Output of a DFT surrogate for materials that may not exist (not first-principles results)

We ran ML-HSE06 on K2Sc2ZrS6 (C2/m) and found that its predicted band gap is 2.52 eV.